Estimates from a network trained on simulations for possibly hypothetical materials (not first-principles results)

With ML-r²SCAN, we obtain for BaSrIn4O8 (space group Imm2) (remark: without LO-TO splitting) a highest-frequency Γ mode without LO–TO splitting of 677 cm^-1.